Machine-learning estimates, not calculations

When Si-terminated Mo₅Si₃(110) with a CuZn(110) overlayer is calculated with ML-r²SCAN+rVV10 (remark: this method has passed no lab check, and failed one on pairs that react), the work of separation is 2.6 J/m².
When a film of MAX-phase Ti₂AlN(0001) on L12 VRh₃(111) is calculated with ML-r²SCAN+rVV10, the work of separation is 5.5 J/m².
We ran ML-r²SCAN+rVV10 on R-3c AlF3(01-12) on Imm2 SrSi6N8(100) and found that its work of separation is 1.8 J/m².
We ran ML-r²SCAN+rVV10 on Fm-3m Cu(110) on Fm-3m Rh(111) and found that its work of separation is 3.8 J/m².
When Sr-terminated SrMoO₃(001) with an Au(111) overlayer is calculated with ML-r²SCAN+rVV10 (remark: this method has passed no lab check, and failed one on pairs that react), the work of separation is 1.4 J/m².
When a film of orthorhombic TiSi(210) on hexagonal WC(112̄0) is calculated with ML-r²SCAN+rVV10, the work of separation is 4 J/m².
When a film of hexagonal MnSb(101̄1) on trigonal Ni₂In₃(011̄1) is calculated with ML-r²SCAN+rVV10, the work of separation is 1.8 J/m².
We ran ML-r²SCAN+rVV10 on Pm-3m VTc(110) on Fm-3m BaTe(100) (remark: this method failed a lab check: work of separation) and found that its work of separation is 1.4 J/m².
When a film of tetragonal ZrAl₃(101) on hexagonal Nb₂AlC(0001) is calculated with ML-r²SCAN+rVV10, the work of separation is 3.9 J/m².
We ran ML-r²SCAN+rVV10 on a film of CsCl-type ThTe(110) on ZrSi2-type HfGe₂(001) and found that its work of separation is 1.9 J/m².
When Ru-terminated RuSi(111) with an Al₃Sc(111) overlayer is calculated with ML-r²SCAN+rVV10 (remark: this method has passed no lab check, and failed one on pairs that react), the work of separation is 3.7 J/m².
When a film of chalcopyrite MgGeAs₂(110) on rhombohedral BaTiO₃(112̄0) is calculated with ML-r²SCAN+rVV10, the work of separation is 1.2 J/m².